Compound & Space group & System & Functional & Remark & Result \\
\hline
MgIr3Al4 intermetallic & Pmmm & - & ML-DFT-r2SCAN & - & interband ε_2 averaged over 800–2500 nm 22.6 \\
KNaCa2Be2Si3O11 & Imma & - & ML-r2SCAN shifted to the HSE06 gap & - & estimated absorption onset relative to the band gap 0.643 eV \\
Ag2NiICl3 & Cm & - & ML-r2SCAN + SOC & - & valence-band spin-splitting energy 9.18 meV \\
Nb3GeI3Br4 & P3m1 & - & ML-DFT-r2SCAN & - & r²SCAN energy gap without spin-orbit interaction 0.97 eV \\
Rh3NiAl4 & P4/mmm & - & ML-DFT-r2SCAN & - & elastic stiffness constant C13 158 GPa \\
TaNbAsO6 & P-31c & - & ML-r2SCAN+U & - & estimated lowest direct bandgap 0.76 eV \\
LiCdInGa2Se5 & C2/c & - & ML-r2SCAN+rVV10 and r2SCAN & - & binding energy of the hole polaron 37 meV \\
calcium vanadium tantalum oxide (Ca2VTaO6) & I4/mmm & - & ML-r2SCAN+U & - & net spin moment 0.000 Bohr magnetons per atom \\
InAs & F-43m & Se on As's site, in the growth that favours it most & ML-r2SCAN with HSE06 band edges & further charges may be stable & ΔE_f(q = 0) with the Fermi energy at the VBM -0.03 eV \\
K3MoO3(PO4) & C2/m & - & ML-DD-r2SCANH with spin-orbit coupling & - & DD-r2SCANH minimum direct gap minus fundamental gap 0.026 eV \\
Na2LiTa2NbN6 & P21 & - & ML-DFT-r2SCAN & - & conduction-band polaron mass 0.95 m_0 \\
RbPaOBr4 & C2/m & - & ML-r2SCAN+rVV10 shifted to the HSE06 gap & - & α_dir(589 nm) 0.0 per μm \\